# Surrogate-model predictions for known or invented materials (not first-principles results)

With ML-DFT (r2SCAN), we obtain for SrYCu$_{2}$As$_{2}$ [C2/m] a Debye temperature θ$_{D}$ of 334 K.
Calculations on CaZr(BO$_{3}$)$_{2}$ [R$\bar{3}$] with ML-DFT (r2SCAN) yield an estimated dE_g^dir/d ln V of -2.13 eV.
Calculations on Al$_{21}$VPd$_{14}$Au$_{3}$ [P$\bar{3}$1m] with ML-r2SCAN+rVV10 yield an estimated SOC-corrected band gap of 0.00 eV.
Calculations on Ba$_{2}$MnHfO$_{5}$ [Ima2] with ML-r2SCAN+U yield a hole eff. mass (c direction) of 7.8 mₑ.